Surrogate-model predictions

wurtzite AlN, vacancy of N next to interstitial Cr by surrogate HSE06 => binding energy (positive if they attract) (between neutral defects) 2.71 eV
α-Al2O3, F on O's site next to interstitial Co by surrogate HSE06 (remark: shallow levels aren't counted) => +3/+2 level relative to the VBM 2.83 eV